Estimates, from a fitted model

For each compound: ML-estimated refractive index n; ML-estimated hardness [GPa]; ML-estimated average atomic volume [Å^3]
PdNa₄S₃ = 2.13, 1.4, 21.4
SiTeAs₁₂O₂₂ = 1.96, 3.1, 15.40
Rb0.09Cs0.91PbI3 (Pnma) = 2.35, 0.43, 45.6
LiBiMo₂O₈ = 2.27, 3.8, 13.11
MoAg₂O₃ = 2.83, 3.7, 13.30
MnCl₂O₆ = 1.76, 1.9, 15.40
sodium tetrachloroberyllate = 1.54, 0.76, 22.3
Ca0.3465Co0.0035Sr0.33Cu0.32F2 = 1.45, 3.1, 14.05
Se₂H₈PbBr₆ = 1.97, 0.59, 20.8
SnAs₂O₇ = 1.74, 5.4, 13.62
Cu₂Rb₂S₃O₁₂ = 1.62, 3.7, 14.02
titanium orthosilicate (I4₁/amd, no. 141) = 2.12, 16, 9.97
LiKSeO₄ = 1.51, 1.7, 15.48
LaCo₀.₆Nb₀.₄O₃ = 2.24, 7.6, 12.65
Pb₀.₅₅₂Cd₀.₂₇₃Ni₀.₀₄₃₇Sr₀.₁₃₁₂F₂ (Fm3̄m, no. 225) = 1.68, 1.7, 15.46
MoZn₃SrH₆O₉ = 1.79, 3.4, 10.53
Zr₃Lu₄O₁₂ = 2.05, 12, 12.67
BaKN = 2.63, 1.9, 26.8
Sn₃Rb₄H₁₆ = 1.72, 1.1, 17.58
Ba₃La₂O₆ = 2.00, 4.1, 19.77
MnAsHO₄ = 1.73, 3.5, 11.57
CuN4O12Cl2 = 1.64, 1.3, 14.45
Gd₂Sr₆Ge₄S₁₇ = 2.26, 2.7, 24.4
CuGa0.95B0.05S2 = 2.63, 4.7, 18.47